Task: estimate the ML-r²SCAN result for the (001) facet of SrBON (space group P2<sub>1</sub>/c) (from the bulk band edges).
Answer: ionization energy 5.11 eV

Task: estimate the ML-r²SCAN result for CsF<sub>2</sub> (space group I4/mmm).
Answer: electron effective mass 11.4 m_e

Q: What does ML-r2SCAN+rVV10 with HSE06 band edges give for P6/mmm YB2(11-20) on P21/c ZrO2(110) (remark: this method failed a lab check)?
A: The φ<sub>Bn</sub> is 1.07 eV.

Q: What does ML-r2SCAN+rVV10 give for melt-quenched amorphous Zr<sub>0.55</sub>Ti<sub>0.26</sub>La<sub>0.1</sub>Nb<sub>0.09</sub>O<sub>x</sub> (remark: a learned potential made the glass)?
A: The Young's modulus is 123 GPa.

Q: What does ML-r²SCAN give for amorphous SiO<sub>2</sub>/HfO<sub>2</sub> with a mixed-oxide dipole layer (75% P, 25% Ca) (remark: a learned potential made the glass; this method failed a lab check; the HfO2 is largely crystalline)?
A: The V<sub>t</sub> shift is -0.546 V.

Task: estimate the ML-r2SCANh result for ordered ZnTe<sub>0.6</sub>Se<sub>0.4</sub> (space group P2<sub>1</sub>).
Answer: ε(0) 9.6

Q: What does ML-r²SCAN give for Y<sub>6</sub>AlNi<sub>2</sub> (space group P-62m)?
A: The bulk resistivity at room temperature is 146 μΩ cm.

Q: What does ML-r2SCAN+rVV10 with HSE06 band edges give for monolayer BiOI on Pd(100) (remark: this method failed a lab check)?
A: The φ<sub>Bn</sub> is -0.24 eV.

Q: What does ML-r2SCAN+rVV10 give for melt-quenched amorphous Y<sub>0.41</sub>Ta<sub>0.32</sub>Hf<sub>0.27</sub>O<sub>x</sub> (remark: a learned potential made the glass)?
A: The mass density ρ<sub>m</sub> is 7.45 g/cc.

Task: estimate the ML-r2SCAN with HSE06 band edges result for a RuB<sub>2</sub> contact on AlSb(001) (remark: this method failed a lab check).
Answer: φ<sub>Bn</sub> 0.89 eV

Q: What does ML-RPBE give for the (111) facet of TaNi<sub>6</sub>Ga (space group Fm-3m)?
A: The RPBE-calculated hydrogen adsorption energy ΔE_H* is -0.73 eV.

Q: What does ML-r2SCAN+U give for Fr<sub>2</sub>VCl<sub>5</sub>F (space group I4mm)?
A: The electron effective mass is 15.9 m_e.

Q: What does ML-r²SCAN give for ZrCoRuSn (space group F-43m)?
A: The Drude plasma frequency is 2.97 eV.

Q: What does ML-r2SCAN with hybrid band edges give for Si<sub>0.5</sub>Nb<sub>0.5</sub>O<sub>1.93</sub>N<sub>0.21</sub> on a GaN substrate (remark: a learned potential made the glass; this method failed a lab check)?
A: The conduction band offset (CBO, the insulator minus the semiconductor) is 1.20 eV.

Q: What does ML-HSE06+SOC give for the junction between In<sub>0.6875</sub>Ga<sub>0.3125</sub>As and In<sub>0.875</sub>Ga<sub>0.125</sub>As<sub>0.3125</sub>P<sub>0.6875</sub> on GaSb(001) (remark: this method failed a lab check)?
A: The valence band discontinuity ΔE<sub>v</sub> (positive if higher in the first layer) is 0.19 eV.

Task: estimate the ML-r2SCAN+U result for HfSiSn<sub>2</sub>Pd<sub>2</sub>O<sub>9</sub> (space group Cc).
Answer: E<sub>form</sub> -2.12 eV per atom

Q: What does ML-r2SCAN+rVV10 give for BaPd2In5 (space group C2/m)?
A: The E<sub>form</sub> is -0.57 eV per atom.

Q: What does ML-r²SCAN give for ordered MgIn<sub>0.5</sub>Ga<sub>0.5</sub>SiN<sub>3</sub> (space group P2<sub>1</sub>)?
A: The ε<sub>∞</sub> (r2SCAN) is 4.62.

Q: What does an ML model of a learned potential give for melt-quenched amorphous Si<sub>0.52</sub>Sc<sub>0.31</sub>Y<sub>0.17</sub>O<sub>x</sub>?
A: The ρ<sub>mass</sub> is 3.23 g/cc.

Task: estimate the ML-r²SCAN result for a crystalline WAlC<sub>2</sub>/Al<sub>2</sub>O<sub>3</sub> stack, with 4.5 interfacial O atoms per nm² (remark: a learned potential made the glass; this method failed a lab check).
Answer: effective metal work function 4.10 eV

Q: What does ML-r²SCAN give for CaCoIrP2 (space group I-4m2)?
A: The bulk elastic modulus is 126 GPa.

Q: What does ML-r2SCAN+rVV10 give for YScSe<sub>2</sub> (space group R-3m)?
A: The shear modulus is 39.4 GPa.

Task: estimate the ML-r²SCAN result for La<sub>3</sub>Sc<sub>6</sub>Ta<sub>2</sub>C<sub>9</sub> (space group I4mm).
Answer: bulk elastic modulus 122 GPa

Task: estimate the ML model of the study of adsorption in HSE06 (starting from r2SCAN's structures) result for the (0001) facet of Sn<sub>7</sub>Pd<sub>6</sub> (space group R-3m).
Answer: H adsorption energy (HSE06) -0.01 eV